Rough figures, taken from calculations and perturbed at random

crystal & case & functional & binding energy E$_{b}$ ((Ti$_{Hf}$-O$_{i}$)$^{×}$ formed from Ti$_{Hf}^{×}$ + O$_{i}^{×}$, positive if bound) [eV] \\
\hline
monoclinic HfO$_{2}$ & substitutional Ti impurity at the Hf site adjacent to a native O interstitial (Ti$_{Hf}$–O$_{i}$) & approximate HSE & -0.36 \\